Surrogate-model predictions

GaSb, nearest-neighbor P_Sb–C_Sb pair; ML-HSE06; binding energy (positive if they attract) (C_Sb(-1) + P_Sb(0) → C_Sb–P_Sb(-1)) -0.16 eV
quartz (SiO2) (#154), nearest-neighbor S_O–Fe_Si pair; ML-HSE06; binding energy (positive if they attract) (Fe_Si(+1) + S_O(+1) → Fe_Si–S_O(+2)) 2.36 eV
4H-SiC, nearest-neighbor Sn_Si–Ga_Si pair; ML-estimated HSE06; binding energy (positive if they attract) (Ga_Si(-1) + Sn_Si(0) → Ga_Si–Sn_Si(-1)) -0.06 eV
AlAs, nearest-neighbor K_i–Mg_Al pair; ML-estimated HSE06; binding energy (positive if they attract) (between neutral defects) 2.63 eV